Machine-learning estimates, not calculations

{"formula": "Pm-3m Ti3AlN(110) on P4/nmm ThOSe(001)", "xc": "ML-estimated r2SCAN+rVV10", "remark": "this method failed a lab check: work of separation", "work of separation (WoS) [J m⁻²]": 1.81}
{"formula": "Pm-3n Mo3Si(110) on Fm-3m Li2S(110)", "xc": "ML-estimated r2SCAN+rVV10", "remark": "this method failed a lab check: work of separation", "work of separation (WoS) [J m⁻²]": 1.71}